Estimates from a network trained on simulations for real and hypothetical materials (not first-principles results):

[ML-HSE06+SOC] In0.1875Al0.6875Ga0.125As0.5Sb0.5/Al0.25Ga0.75Sb on GaSb(110) (remark: this method failed a lab check): E_v(first layer) - E_v(second layer) = -0.4 eV